A fitted model's guesses for known or invented materials (not first-principles results).

ML-r2SCAN+rVV10 run on SrAlSb in Pnma (remark: probably metallic, and in good metals electrons carry most of the heat) finished: minimum lattice thermal conductivity = 0.516 W m-1 K-1
ML-r2SCAN shifted to the HSE06 gap run on SrCrGeO6 in P312 finished: n at 589 nm = 2.63
ML-r2SCAN+U+rVV10 and HSE06 run on triclinic Co(H3VO4)2(H2VO4)2 in P-1 finished: frequency of the strongest IR mode = 3161 1/cm
ML-r2SCAN+rVV10 shifted to the HSE06 gap run on triclinic Si2C3H6Cl4 in P-1 finished: birefringence (λ = 589 nm) = 0.045
ML-r²SCAN run on trigonal TlSb(MnS4)2 in P-3 finished: upper limit of the phonon spectrum = 417 1/cm
ML-r2SCAN+rVV10 shifted to the HSE06 gap run on monoclinic BaBi2Se4 in P2/m finished: photon energy at which the direct absorption coefficient reaches 10 μm⁻¹ = 2.38 eV
ML-r2SCAN with HSE06 band edges run on hexagonal BaGa(BO3)F2 in P63/m, substitutional potassium on the barium site, in the growth that favours it most (remark: further charges may be stable) finished: formation energy (charge 0, Fermi level at VBM) = 2.25 eV
ML-r²SCAN run on hexagonal CdAl(BS3)F2 in P-62c, at 300 K finished: median phonon group velocity (heat-carrying modes) = 2.66 km s⁻¹
ML-r2SCAN shifted to the HSE06 gap + SOC run on SnCl2 in R-3m finished: photovoltaic efficiency limit of a 0.5 μm film from direct optical transitions = 2.3 %
ML-r2SCAN+U+rVV10 run on orthorhombic PbVO3 in Pnma finished: energy gain of the FM state over the most stable alternative spin configuration = -3 meV per magnetic atom
ML-r2SCAN+U run on rhombohedral ZnNi3O2(TeO3)2 in R-3m finished: Young's modulus (Y) = 89 GPa
ML-r²SCAN run on orthorhombic Mg3In2WO9 in Immm finished: hole effective mass along [001] = 4.6 m0
ML-r²SCAN run on Na2MnF7 in P1 finished: energy gain of the FM state over the most stable alternative spin configuration = 1 meV per magnetic atom
ML-r²SCAN run on orthorhombic SrYb3Al17Zn12Cu9 in Immm finished: imaginary dielectric function ε_2 (interband only) at 2 eV = 25.9
ML-r²SCAN run on triclinic Rb2Ba3Pd3PtC8 in P1 finished: transverse sound velocity = 1.87 km s⁻¹
ML-r²SCAN run on tetragonal Ir2N2Ni2InAl in P-4m2 finished: absorptive part ε_2 of the interband dielectric function averaged from 800 to 2500 nm = 29.8
ML-r2SCAN+U run on trigonal Mg2ZnCo2NiF12 in P-31c finished: spacing between the uppermost valence band and the next one of like spin = 0.002 eV
ML-r²SCAN run on monoclinic BaZrAl6Ag2Se6O7 in C2/m finished: predicted V(dE_g/dV) = -0.50 eV
ML-HSE run on MgGa2GeO6 in C2/c finished: predicted smallest direct gap including spin–orbit coupling (SOC) = 4.20 eV
ML-r²SCAN run on hexagonal ScV3B8 in P6/mmm finished: light transmittance τ_v of a 10 nm layer = 25.4 %
ML-r2SCAN+rVV10 run on monoclinic Sc6GeS5 in C2/m finished: inverse volume compressibility = 100 GPa
ML-r²SCAN run on La8Co3Pt2 in P4/nmm finished: ρλ product along the least favorable axis = 33.9 ×10⁻¹⁶ Ω m²
ML-r²SCAN run on monoclinic Ba5Sr2Ca5 in C2/m finished: electronic DOS g(E_F) = 1.01 per eV per atom
ML-r2SCAN+rVV10 run on non-crystalline Hf0.68La0.32O0.94N0.6 (remark: a learned potential made the glass) finished: mean bond length ⟨d⟩ = 2.261 Å
ML-r2SCAN shifted to the HSE06 gap run on tetragonal Y7NbV8O32 in I41/a finished: birefringence (λ = 589 nm) = 0.117
ML-r²SCAN run on orthorhombic K3PdAl4 in Pmmn finished: effective mass of the hole polaron = 1.68 m0
ML-r2SCAN+rVV10 run on tetragonal Al2VTe4 in P-42c finished: net magnetic moment μ = 0.000 Bohr magnetons per atom
ML-r²SCAN run on cubic Hg3OBr4 in P213 finished: highest long-wavelength LO phonon frequency ω_LO = 549 1/cm
ML-r²SCAN run on Cs3CaH5 in I4/mcm, (110) surface finished: isotropic part of the surface stress tensor (positive for tension) = 0.00 N/m
ML-r²SCAN run on triclinic La7Al35CrGa8Ru2 in P1 finished: R(550 nm) = 62.2 %
ML-r²SCAN run on monoclinic Sc4GeBiSe2 in P2/m finished: second-order elastic constant C44 = 60.3 GPa
ML-r²SCAN run on tetragonal RhPd2Mg in P4/mmm finished: net magnetic moment μ = 0.197 Bohr magnetons per atom